orthorhombic BaPd (010)/orthorhombic Al4CO4 (110) interface
functional: ML-r2SCAN+rVV10
remark: this method failed a lab check
ideal work of separation: 1.20 J m⁻²

hexagonal BaAgP (0001)/tetragonal Pb2ZrTiO6 (110) [perovskite (100)] interface
functional: ML-r2SCAN+rVV10
remark: this method failed a lab check
ideal work of separation: 1.17 J m⁻²

tetragonal KrF2 (101)/fcc Cu (111) interface
functional: ML-r2SCAN+rVV10
remark: this method failed a lab check
ideal work of separation: 2.73 J m⁻²

Pnma MoO3(100) on I-42m Cu2CdSiTe4(001)
functional: ML-r2SCAN+rVV10
remark: this method failed a lab check
ideal work of separation: 0.39 J m⁻²

cubic Cu3VS4 (100)/monoclinic MoO2 (010) interface
functional: ML-r2SCAN+rVV10
remark: this method failed a lab check
ideal work of separation: 0.68 J m⁻²

hexagonal ZnO (10-10)/zinc-blende ZnTe (100) interface
functional: ML-r2SCAN+rVV10
remark: this method failed a lab check
ideal work of separation: 0.97 J m⁻²

L10 NbIr (110)/tetragonal SnO2 (100) interface
functional: ML-r2SCAN+rVV10
remark: this method failed a lab check
ideal work of separation: 3.60 J m⁻²

monoclinic V2O5 (001)/rhombohedral RbLaS2 (10-11) interface
functional: ML-r2SCAN+rVV10
remark: this method failed a lab check
ideal work of separation: 0.57 J m⁻²

cubic PdCu3 (111)/cubic SiGe (110) interface, lattice match 2
functional: ML-r2SCAN+rVV10
remark: this method failed a lab check
ideal work of separation: 2.77 J m⁻²

Cmc21 Sr2Nb2O7(010) on Pm-3m BaMoO3(100)
functional: ML-r2SCAN+rVV10
remark: this method failed a lab check
ideal work of separation: 1.42 J m⁻²

monoclinic NbAs2 (20-1)/cubic CaS (100) interface
functional: ML-r2SCAN+rVV10
remark: this method failed a lab check
ideal work of separation: 0.51 J m⁻²

cubic BaNbO3 (110)/rhombohedral RbNdO2 (10-14) interface
functional: ML-r2SCAN+rVV10
remark: this method failed a lab check
ideal work of separation: 0.86 J m⁻²

GaSe (0001) (P63/mmc)/rhombohedral TlErS2 (0001) interface
functional: ML-r2SCAN+rVV10
remark: this method failed a lab check
ideal work of separation: 0.19 J m⁻²

orthorhombic BaAg2 (011)/orthorhombic LaGaO3 (110) interface
functional: ML-r2SCAN+rVV10
remark: this method failed a lab check
ideal work of separation: 1.25 J m⁻²

pyrochlore Gd2Ti2O7 (100)/HgCl2 (100) (Pna21) interface
functional: ML-r2SCAN+rVV10
remark: this method failed a lab check
ideal work of separation: 0.81 J m⁻²

scheelite-type ZrGeO4 (001)/trigonal Ti3O (0001) interface
functional: ML-r2SCAN+rVV10
remark: this method failed a lab check
ideal work of separation: 4.02 J m⁻²

I4/mmm Hf3Te2(001) on Pmc21 ScAlN2(110) [wurtzite (10-10)]
functional: ML-r2SCAN+rVV10
remark: this method failed a lab check
ideal work of separation: 0.54 J m⁻²

orthorhombic Ag3Sn (100)/monoclinic ZrO2 (110) interface
functional: ML-r2SCAN+rVV10
remark: this method failed a lab check
ideal work of separation: 0.83 J m⁻²

monoclinic TiS3 (001)/monoclinic Cu2SiS3 (010) interface
functional: ML-r2SCAN+rVV10
remark: this method failed a lab check
ideal work of separation: 0.28 J m⁻²

fcc Pt (100)/rosiaite-type PbSb2O6 (10-12) interface
functional: ML-r2SCAN+rVV10
remark: this method failed a lab check
ideal work of separation: 1.54 J m⁻²

Pm-3m LaAlO3(100) on P42/nmc ZrO2(001)
functional: ML-r2SCAN+rVV10
remark: this method failed a lab check
ideal work of separation: 2.00 J m⁻²

Fd-3m Bi2Ru2O7(110) on Pmc21 InGaN2(110) [wurtzite (10-10)]
functional: ML-r2SCAN+rVV10
remark: this method failed a lab check
ideal work of separation: 1.54 J m⁻²

tetragonal TiAlN2 (001) [rock salt (100)]/tetragonal Cr5B3 (101) interface, lattice match 3
functional: ML-r2SCAN+rVV10
remark: this method failed a lab check
ideal work of separation: 4.02 J m⁻²

rhombohedral Ni3Se2 (11-20)/β-ThCl4 (101) interface
functional: ML-r2SCAN+rVV10
remark: this method failed a lab check
ideal work of separation: 0.50 J m⁻²

hexagonal Hf (10-11)/bcc Cr (110) interface
functional: ML-r2SCAN+rVV10
remark: this method failed a lab check
ideal work of separation: 4.38 J m⁻²

hexagonal SrP (10-10)/cubic BaSnO3 (110) interface
functional: ML-r2SCAN+rVV10
remark: this method failed a lab check
ideal work of separation: 1.96 J m⁻²

tetragonal Nb4O5 (100)/monoclinic MoO2 (010) interface
functional: ML-r2SCAN+rVV10
remark: this method failed a lab check
ideal work of separation: 3.32 J m⁻²

P-3m1 Ta2C(0001) on Fm-3m Li2Se(111)
functional: ML-r2SCAN+rVV10
remark: this method failed a lab check
ideal work of separation: 0.90 J m⁻²

hexagonal Re (10-10)/fcc Cu (111) interface
functional: ML-r2SCAN+rVV10
remark: this method failed a lab check
ideal work of separation: 4.00 J m⁻²

cubic VH2 (110)/tetragonal AlInP2 (100) [zincblende (110)] interface
functional: ML-r2SCAN+rVV10
remark: this method failed a lab check
ideal work of separation: 1.59 J m⁻²

tetragonal Si3Ge (110) [diamond structure (100)]/cubic SrTiO3 (100) interface, lattice match 2
functional: ML-r2SCAN+rVV10
remark: this method failed a lab check
ideal work of separation: 1.70 J m⁻²

fcc Pt (100)/tetragonal CuInS2 (110) interface
functional: ML-r2SCAN+rVV10
remark: this method failed a lab check
ideal work of separation: 2.29 J m⁻²